According to ML-r2SCAN+rVV10, rhombohedral Sb9 Sc8 Ti4 in R-3 has a light transmittance τ_v of a 10 nm layer of 31.5 %.

According to ML-r2SCAN with HSE06's shift, amorphous Pb35Si34Bi17W14 oxide (remark: a learned potential made the glass; this method failed a lab check) has a RI at 633 nm of 2.004.

According to ML-DFT-r2SCAN, orthorhombic In1 Pd1 Pt1 Zr1 in Pmmm has a volume-specific absorption cross-section σ_abs/V of a small sphere in H₂O (400–700 nm) of 15.7 μm²/μm³.

According to ML-DFT-r2SCAN, monoclinic Ca4 Mo1 O7 in C2 has a maximum ω_LO(Γ) of 778 cm^-1.

At the ML-DFT-r2SCAN level, La2Pt4AuSi3 in P-4m2 shows an ε_2 at 5 eV excluding the intraband (Drude) term of 7.93.

At the ML-DFT-r2SCAN level, rhombohedral Er1 Na1 Se2 in R-3m shows a hole effective mass along the c axis of 2.14 mₑ.

According to ML-DFT-HSE06, orthorhombic Cs2 Fe1 La1 Te4 in Immm has a Δn of 0.376.

According to ML-DFT-r2SCAN, orthorhombic Au1 Ca3 Ge3 in Pmmn has a Debye temperature θ_D of 298 K.

At the ML-r2SCAN+U shifted to the HSE06 gap level, KCuVOF5 in Cc shows a real part of the complex refractive index at 589 nm of 1.78.

At the ML-r2SCAN shifted to the HSE06 gap level, orthorhombic Al2 Ba3 N4 in Pnna shows a direct contribution to the absorption coefficient at 589 nm of 0.0 per μm.

At the ML-DFT-r2SCAN level, tetragonal Fe4 Ti1 W5 in P-4m2 shows a C33 of 374 GPa.

At the ML-r2SCAN+rVV10 level, monoclinic Eu1 O9 V3 in P2_1/c shows an energy offset ΔE to the next same-spin valence band of 0.000 eV.

According to ML-DFT-r2SCAN, rhombohedral Al4 Rh5 Zn6 in R3m has a formation enthalpy with spin-orbit coupling of -0.58 eV atom⁻¹.

According to ML-r2SCAN+rVV10, MgBeSe2 in I-42d has a hydrostatic pressure coefficient of the energy gap of -36 meV/GPa.

At the ML-rev-vdW-DF2 level, SnBrCl in Pmmn shows a mean atomic volume of 31.8 Å^3/atom.

At the ML-r2SCAN+rVV10 level, Zn2OS in Pna21 shows a predicted minimum direct band gap of 1.77 eV.

At the ML-DFT-r2SCAN level, tetragonal Mn1 Se2 Zn1 in I4/mmm (at 300 kelvin) shows a lattice thermal conductivity along [001] of 5.7 W m⁻¹ K⁻¹.

At the ML-r2SCAN+rVV10 shifted to the HSE06 gap level, MnSrAsCl in Pm-3m shows a photon energy hν at the 1 per micron onset of direct absorption of 1.95 eV.

According to ML-DFT-r2SCAN, a neutral missing vanadium atom in monoclinic Fe1 Ti4 V1 in C2/m (V-rich chemical potentials) has a net magnetic moment change Δμ of 2.06 μB.

According to ML-DFT-r2SCAN, tetragonal Ca2 Ga4 Ni1 Rh3 in P-4m2 has a dielectric loss factor ε″ at 633 nm wavelength of 16.7.

At the ML-r2SCAN shifted to the HSE06 gap with spin–orbit coupling level, trigonal Ag1 At2 Li1 in P3m1 shows a photon energy hν at the 1 per micron onset of direct absorption of 1.60 eV.

According to ML-DFT-r2SCAN, rhombohedral Nb9 Ni6 Np5 in R32 has a mean interband ε″ (800–2500 nm) of 63.9.

According to ML-r2SCAN+rVV10, triclinic Bi12 Br1 H7 N2 S1 Zr2 in P-1 has an n-type DOS effective mass of 0.94 mₑ.

According to ML-DFT-r2SCAN, monoclinic Ca2 Ho1 O6 Ta1 in P2_1/c has a bulk modulus of 157 GPa.